crystal; space group; method; intraband plasma frequency [eV]
monoclinic MnFeGe4; P2, monoclinic; ML-r²SCAN; 1.69